Approximate values from a learned model for possibly hypothetical materials.

Compound, Theory, Remark, Hole barrier from the first layer into the second [eV]
junction between In0.3125Ga0.6875As0.75Sb0.25 and In0.5625Al0.0625Ga0.375As0.625P0.375 (substrate: GaAs(110)), ML-HSE06 with spin–orbit coupling, this method failed a lab check, 0.55
junction between GaAs1−xSbx (x = 0.4375) and MgS (substrate: Zn0.75Cd0.25Se(001)), ML-HSE06 with spin–orbit coupling, this method failed a lab check, 2.54
junction between In0.75Ga0.25As0.5Sb0.5 and AlxGa1−xSb (x = 0.4375) (substrate: GaSb(001)), ML-HSE06 with spin–orbit coupling, this method failed a lab check, 0.00
junction between MgS1−xTex (x = 0.25) and AlAs0.125P0.25Sb0.625 (substrate: InP(110)), ML-HSE06 with spin–orbit coupling, this method failed a lab check, -1.60
junction between AlAs1−xSbx (x = 0.125) and AlxGa1−xSb (x = 0.375) (substrate: In0.81Al0.19As(001)), ML-HSE06 with spin–orbit coupling, this method failed a lab check, -0.75
AlAs0.5Sb0.5/InAs0.375P0.625 on GaSb(001), ML-HSE06 with spin–orbit coupling, this method failed a lab check, 0.16
junction between InxAl1−xN (x = 0.3125) and In0.1875Al0.25Ga0.5625N (substrate: GaN(0001)), ML-HSE06 with spin–orbit coupling, this method failed a lab check, -0.04
junction between Sn1−xGex (x = 0.25) and HgxZn1−xSe (x = 0.125) (substrate: Si(001)), ML-HSE06 with spin–orbit coupling, this method failed a lab check, 1.67
In0.5Al0.5P/Hg0.1875Zn0.375Mg0.4375S0.4375Se0.5625 on In0.5625Ga0.4375P(001), ML-HSE06 with spin–orbit coupling, this method failed a lab check, 0.51
junction between Al0.8125Ga0.1875P0.75Sb0.25 and GaAs1−xPx (x = 0.3125) (substrate: Zn0.0625Mg0.9375Se(001)), ML-HSE06 with spin–orbit coupling, this method failed a lab check, -0.23
junction between InxAl1−xAs (x = 0.75) and In0.6875Al0.3125As0.875Sb0.125 (substrate: InAs(001)), ML-HSE06 with spin–orbit coupling, this method failed a lab check, -0.09
junction between InxGa1−xP (x = 0.4375) and InP (substrate: InP(001)), ML-HSE06 with spin–orbit coupling, this method failed a lab check, 0.22
junction between AlxGa1−xAs (x = 0.75) and InxAl1−xAs (x = 0.125) (substrate: GaAs(001)), ML-HSE06 with spin–orbit coupling, this method failed a lab check, 0.01
junction between Ge1−xSnx (x = 0.03125) and Si (substrate: Si0.75Ge0.25(001)), ML-HSE06 with spin–orbit coupling, this method failed a lab check, 1.01
junction between Zn0.5Mg0.5S0.5Se0.5 and Al0.375Ga0.625As0.625Sb0.375 (substrate: GaAs(001)), ML-HSE06 with spin–orbit coupling, this method failed a lab check, -2.07
junction between GaAs and In0.3125Al0.375Ga0.3125P (substrate: GaAs(110)), ML-HSE06 with spin–orbit coupling, this method failed a lab check, 0.64
junction between GaSb and InxAl1−xAs (x = 0.8125) (substrate: InP(001)), ML-HSE06 with spin–orbit coupling, this method failed a lab check, 0.87
junction between InSb and InxGa1−xAs (x = 0.875) (substrate: GaSb(001)), ML-HSE06 with spin–orbit coupling, this method failed a lab check, 0.85
junction between In0.8125Ga0.1875As0.6875P0.3125 and InxGa1−xAs (x = 0.8125) (substrate: InAs(001)), ML-HSE06 with spin–orbit coupling, this method failed a lab check, -0.05
junction between In0.5625Al0.0625Ga0.375As and In0.5Al0.375Ga0.125As (substrate: InP(001)), ML-HSE06 with spin–orbit coupling, this method failed a lab check, 0.17
junction between In0.1875Al0.1875Ga0.625As and MgS (substrate: GaAs(001)), ML-HSE06 with spin–orbit coupling, this method failed a lab check, 2.51
junction between Si1−xGex (x = 0.875) and InxAl1−xP (x = 0.6875) (substrate: GaAs(001)), ML-HSE06 with spin–orbit coupling, this method failed a lab check, 1.01
junction between AlAs0.0625P0.6875Sb0.25 and In0.125Al0.875As0.4375P0.5625 (substrate: AlAs0.8125Sb0.1875(001)), ML-HSE06 with spin–orbit coupling, this method failed a lab check, 0.32
junction between In0.125Ga0.875As0.6875Sb0.3125 and InxGa1−xP (x = 0.4375) (substrate: InP(001)), ML-HSE06 with spin–orbit coupling, this method failed a lab check, 0.53
junction between Zn0.75Cd0.25S0.5Te0.5 and Hg0.5Mg0.5S0.3125Se0.6875 (substrate: ZnS(110)), ML-HSE06 with spin–orbit coupling, this method failed a lab check, 0.59
junction between Si1−xGex (x = 0.03125) and AlAs0.4375P0.4375Sb0.125 (substrate: Si(001)), ML-HSE06 with spin–orbit coupling, this method failed a lab check, -0.06
junction between InxAl1−xP (x = 0.5625) and Al0.875Ga0.125As0.8125P0.1875 (substrate: GaAs(001)), ML-HSE06 with spin–orbit coupling, this method failed a lab check, -0.15
junction between InxGa1−xAs (x = 0.25) and GaP (substrate: Al0.125Ga0.875As0.75Sb0.25(001)), ML-HSE06 with spin–orbit coupling, this method failed a lab check, 0.17
junction between InxGa1−xAs (x = 0.125) and MgS1−xSex (x = 0.75) (substrate: Al0.0625Ga0.9375As0.625Sb0.375(001)), ML-HSE06 with spin–orbit coupling, this method failed a lab check, 2.00
junction between GaAs and MgS1−xTex (x = 0.5625) (substrate: Zn0.575Cd0.425Se(110)), ML-HSE06 with spin–orbit coupling, this method failed a lab check, 0.93
junction between HgxCd1−xSe (x = 0.375) and AlxGa1−xSb (x = 0.3125) (substrate: CdSe(001)), ML-HSE06 with spin–orbit coupling, this method failed a lab check, -0.98
junction between InxGa1−xAs (x = 0.9375) and Al0.0625In0.9375As0.0625Sb0.9375 (substrate: InP(001)), ML-HSE06 with spin–orbit coupling, this method failed a lab check, -0.95